A fitted model's guesses (not simulated directly):

When amorphous Si$_{37.6}$Al$_{2.4}$O$_{22.2}$N$_{37.8}$ is calculated with ML-r2SCAN+rVV10 (remark: a learned potential made the glass), the formation energy is -1.68 eV/atom.

We ran ML-r2SCAN+rVV10 on amorphous As20Ge11S38Y31 (remark: a learned potential made the glass) and found that its formation energy is -1.33 eV/atom.

When a-Hf$_{0.52}$Te$_{0.32}$Ta$_{0.16}$O$_{2.08}$ is calculated with ML-r2SCAN+rVV10 (remark: a learned potential made the glass), the formation energy is -2.77 eV/atom.

When amorphous zirconium-boron-nitrogen (75 at.% Zr, 5 at.% B and 20 at.% N, 2.589 g/cc) is calculated with ML-r2SCAN+rVV10 (remark: a learned potential made the glass), the formation energy is -0.59 eV/atom.